Learned estimates of DFT results for possibly hypothetical materials (not simulated directly).

When the Nb<sub>3</sub>WSe<sub>2</sub>S<sub>6</sub> (105) surface (Imm2, #44) is calculated with ML-r2SCAN+rVV10, the surface formation energy is 0.6 J m-2.

We ran ML-r²SCAN on the (201) surface of Ta6OsPt (Pm-3) and found that its surface formation energy is 3.1 J m-2.

When the Li<sub>2</sub>RhSb (100) surface (F-43m, #216) is calculated with ML-r²SCAN, the surface formation energy is 1.0 J m-2.

When the Mn<sub>5</sub>Si<sub>4</sub> (100) surface (P4<sub>1</sub>2<sub>1</sub>2, #92) is calculated with ML-r²SCAN, the surface formation energy is 1.7 J m-2.